Surrogate-model predictions

Calculations on Pna21 CdP2 (100) on top of Fm-3m SrO (100) with ML-predicted r2SCAN+rVV10 yield a work of separation of 0.74 J/m².
Calculations on P6/mmm LaCu2 (0001) on top of Pnma BiF3 (010) with ML-predicted r2SCAN+rVV10 (remark: this method failed a lab check: work of separation) yield a work of separation of 3.49 J/m².
Calculations on Fd-3m YRh2 (100) on top of I4/mmm TiGa3 (112) with ML-predicted r2SCAN+rVV10 yield a work of separation of 3.55 J/m².
Calculations on Pnma FeB (210) on top of Fm-3m Th (100) with ML-predicted r2SCAN+rVV10 yield a work of separation of 3.21 J/m².
With ML-predicted r2SCAN+rVV10, we obtain for I4/mmm Pa (101) on top of P-31m Ta2N (10-10) a work of separation of 4.62 J/m².
Calculations on P-3m1 Ba5Nb4O15(0001) on R-3m B6P(0001) with ML-predicted r2SCAN+rVV10 yield a work of separation of 1.5 J/m².
With ML-predicted r2SCAN+rVV10, we obtain for P63/mmc Tl (0001) on top of Pnma MoGe2 (001) a work of separation of 1.81 J/m².
Calculations on P63/mcm Nb5N6 (10-12) on top of P-31m CaSb2O6 (10-11) with ML-predicted r2SCAN+rVV10 (remark: this method failed a lab check: work of separation) yield a work of separation of 2.49 J/m².
Calculations on Pm-3m NdHg (100) on top of I4/mmm In (101) with ML-predicted r2SCAN+rVV10 yield a work of separation of 1.95 J/m².
With ML-predicted r2SCAN+rVV10, we obtain for P-6m2 TaN (10-11) on top of Fm-3m Rh (100) a work of separation of 5.21 J/m².
With ML-predicted r2SCAN+rVV10, we obtain for Im-3m Nb (111) on top of P213 CoSi (111) a work of separation of 4.51 J/m².
Calculations on P-6m2 ZrTe (10-10) on top of P21/c La2Si2O7 (011) with ML-predicted r2SCAN+rVV10 (remark: this method failed a lab check: work of separation) yield a work of separation of 0.34 J/m².